crystal	space group	system	method	result
non-crystalline Se₅₆Sb₁₈Si₁₃Te₁₃	-	-	an ML model of a learned potential	density 4.43 g/cm³
Sr2Al3Ag4Ir2	Fmmm	-	ML-r²SCAN	plasma frequency 3.91 eV
cubic TiSbS	P2₁3	migration of the S interstitial, path: the easiest	ML-r2SCAN on a learned potential's paths	migration barrier 0.43 eV
monoclinic CuBaAs₂O₇	P2₁/c	-	ML-r2SCAN+rVV10	formation energy -1.77 eV per atom